Formula	Space group	Theory	Room-temperature resistivity [μΩ-cm]
Y4InGe3	#25	ML-DFT-PBEsol	35.6
Sr3ZnSn2W31	P4mm	ML-DFT-r2SCAN	28.1
LaCo2Si2Ni4	#63	ML-DFT-r2SCAN	38.9
LaZrGe3	#194	ML-DFT-r2SCAN	42.5
Y5Zr24N26	P-1	ML-DFT-r2SCAN	42.2
Sc8Se	P-62m	ML-DFT-r2SCAN	109
Mo6GaSn	#200	ML-DFT-r2SCAN	22.6
HfTa3Te4	Pm-3m	ML-DFT-PBEsol	57
MgSc2Ga9Pd12	#229	ML-DFT-r2SCAN	24.5
MnCoRhGe	#216	ML-DFT-PBEsol	12.8
Ti2CuC	#166	ML-DFT-r2SCAN	50
TaNbB3	#63	ML-DFT-PBEsol	9.5
La5Si3	#216	ML-DFT-r2SCAN	293
La2Zr3TlGe4	#15	ML-PBEsol + spin-orbit coupling	96
LiSb4Se7	#164	ML-DFT-PBEsol	150
HfKSiAs	#129	ML-PBEsol + spin-orbit coupling	26.5
Pd2Pt9Sb	P4/mmm	ML-DFT-PBEsol	43.1
MgNiBi	#216	ML-DFT-r2SCAN	9.6
V3Ga2CuGe2O	#43	ML-DFT-r2SCAN	105
Ba5Ga5Sn	#187	ML-DFT-r2SCAN	90
Na2Li2Ag15	#166	ML-DFT-r2SCAN	5.5
In4Rh7P6	Im-3m	ML-DFT-r2SCAN	76
Y2Au3Al5	#72	ML-DFT-r2SCAN	24.7
Sc2TiTaMoIn	#12	ML-DFT-r2SCAN	124
SrPd2Ga	#166	ML-DFT-r2SCAN	12.3
Sr3GeN	Pm-3m	ML-DFT-r2SCAN	85
ScZrSnGa3Al10	#12	ML-DFT-r2SCAN	15.3
Ti5TaN6	#12	ML-DFT-r2SCAN	23.2
K5Te4	#87	ML-DFT-r2SCAN	87
La11Ni8Ge4Pd2Au	#122	ML-DFT-r2SCAN	211
Pd3Cu	#47	ML-DFT-PBEsol	7.5
Co2MnTi	#225	ML-DFT-PBEsol	15.3